Surrogate-model predictions

- NbAs (001) deposited on Mg$_{2}$Sn (111): ML-r²SCAN+rVV10 (remark: this method failed a lab check: work of separation) work of separation (WoS) 2.2 J m-2
- I-42d CuGaS2(101) on P21/c Sr2B2O5(100): ML-r²SCAN+rVV10 work of separation (WoS) 1.2 J m-2
- ZrB$_{12}$ (100) deposited on cubic ZnS (110): ML-r²SCAN+rVV10 (remark: this method failed a lab check: work of separation) work of separation (WoS) 1.2 J m-2
- ScSi (010) deposited on Nb$_{2}$AlC (0001): ML-r²SCAN+rVV10 work of separation (WoS) 3.1 J m-2
- orthorhombic Ag₂BaSnSe₄(010) covered by trigonal Ni₂In₃(101̄0): ML-r²SCAN+rVV10 (remark: this method failed a lab check: work of separation) work of separation (WoS) 1.2 J m-2
- ScGe (001) deposited on PrPt$_{2}$ (100): ML-r²SCAN+rVV10 work of separation (WoS) 2.7 J m-2
- TiSi-terminated Mn5Si3-structured Ti$_{5}$Si$_{3}$ (0001)/Ru (0001) interface: ML-r²SCAN+rVV10 (remark: this method has passed no lab check, and failed one on pairs that react) interfacial cleavage energy 5.3 J m-2
- I4/mcm Co2B(101) on Pm-3m CoAl(110): ML-r²SCAN+rVV10 work of separation (WoS) 4.4 J m-2